Read every value below as a machine-learned estimate of what the stated method would give, not as a calculation or measurement. Some random noise has been added.

Using ML-r2SCAN, we find that the segregation energy per dopant atom for a single Cl interstitial at the SrGe/Si(110) interface (remark: an idealized interface) is -4.5 eV.
For substitutional P on the Si site where YAs (rock salt) meets Si(001) (remark: an idealized interface), we find the ML-r2SCAN interface segregation energy (lowest-energy interface site minus semiconductor bulk site) to be -0.98 eV.
If ML-r2SCAN is used for the H interstitial at an interface site in the Sr5Ge3/Ge(110) stack (remark: an idealized interface), the resulting best-site segregation energy (interface minus semiconductor interior) is -1.0 eV.
System: one W atom in an interstitial position where amorphous Hf0.7Al0.3O1.59N0.18 meets SiGe(001) (remark: an idealized interface; a learned potential made the glass); functional: ML-r2SCAN; interface segregation energy (referenced to the dopant inside the semiconductor, negative if the best interface site attracts it): 0.33 eV.
Within the ML-r2SCAN approximation, the minimum segregation energy (interface minus semiconductor interior, at the most favourable site) for a single Be atom replacing Ge at the interface of Ge(001) with an overlayer of Ag (remark: an idealized interface) takes the value -0.78 eV.
If you need the segregation energy (final minus initial energy as the dopant leaves the semiconductor interior for the best interface site) for an extra C atom between lattice sites at the Ni3Ge (Cu3Au type)/Ge(110) interface (remark: an idealized interface), ML-r2SCAN gives -1.60 eV.
For S at an interstitial site at the plane of contact between Er5Si3 and Si(111) (remark: an idealized interface), ML-r2SCAN gives the minimum segregation energy (interface minus semiconductor interior, at the most favourable site) as -7.6 eV.
Using ML-r2SCAN, we find that the interfacial segregation energy (energy at the preferred interface site, taking the semiconductor interior as zero) for the Eu/Ge(001) interface with S on the Ge sublattice (remark: an idealized interface) is about -5.22 eV.
Within ML-r2SCAN, the solute segregation energy (energy with the dopant at its preferred interface site less that with it in the semiconductor) for an interstitial F atom at the boundary between Si(001) and a film of Mg (remark: an idealized interface) comes to -3.08 eV.
When an extra Mn atom between lattice sites placed at the amorphous Tb2O3-on-Si(001) interface (remark: an idealized interface; a learned potential made the glass) is treated with ML-r2SCAN, the bulk-to-interface transfer energy (dopant energy at the best interface site minus that in the semiconductor) is about -0.46 eV.
ML-r2SCAN puts the energy of segregation (dopant at the optimal interface site minus dopant in the semiconductor) for the amorphous Ti0.8Si0.2O2/SiGe(001) interface with substitutional S (remark: an idealized interface; a learned potential made the glass) at -1.2 eV.
For an interstitial F atom sitting between the Zr5Ge3 film and the Si(111) surface (remark: an idealized interface), we find the ML-r2SCAN bulk-to-interface segregation energy to be about -1.75 eV.
With ML-r2SCAN, the dopant segregation energy (best interface site relative to the semiconductor interior, negative if the interface is preferred) for a single Sc interstitial at the junction of amorphous TiO2 and Si(001) (remark: an idealized interface; a learned potential made the glass) is -3.6 eV.
System: the GdSi2/Ge(111) interface with the Zn-on-Ge substitution (remark: an idealized interface); functional: ML-r2SCAN; bulk-to-interface segregation energy: about -1.1 eV.
For reference, the ML-r2SCAN interface segregation energy (referenced to the dopant inside the semiconductor, negative if the best interface site attracts it) for the N-on-Si substitution at the buried interface of ZrH-covered Si(110) (remark: an idealized interface) is -3.2 eV.
